K2TlVO4 (Pmmn, No. 59) | ML-r²SCAN (remark: without LO-TO splitting) | highest phonon wavenumber at q = 0 (without LO–TO splitting): 887 cm⁻¹
Ti2TaO2N3 (Cmcm, No. 63) | ML-r²SCAN (remark: without LO-TO splitting) | highest phonon wavenumber at q = 0 (without LO–TO splitting): 829 cm⁻¹